Predictions of a model fitted to DFT:

We ran an ML model of a learned potential on amorphous Sb18Se82 and found that its mass density (ρ) is 4.69 g/cm3.
When amorphous As41La34Sc25 oxide is calculated with an ML model of a learned potential, the mass density (ρ) is 4.83 g/cm3.